Machine-learning estimates, not calculations

P on the O sublattice and W on the Hf sublattice on neighbouring sites in Hf0.5Zr0.5O2 in hafnia's polar orthorhombic form, with Hf and Zr in alternate (001) planes was studied in estimated HSE06, where its defect-pair binding energy for P_O(-1) + W_Hf(-3) → P_O–W_Hf(-4) equals 0.38 eV.
Fe replacing a Hf atom beside C on the O site in polar orthorhombic HfO2 [Pca21] was studied in ML-estimated HSE06, where its binding energy for C_O(+1) + Fe_Hf(-1) → C_O–Fe_Hf(0) equals 1.9 eV.
One F atom in an interstitial position as a nearest neighbour of the S_O substitutional defect in wurtzite ZnO [P63mc] was studied in ML-estimated HSE06 (remark: shallow levels aren't counted), where its transition level above valence band (+3/+1) equals 0.35 eV.
O-site P with an adjacent O vacancy in charge state +1 in Al2O3 (θ-phase) was studied in surrogate HSE06, where its migration barrier equals 2.79 eV.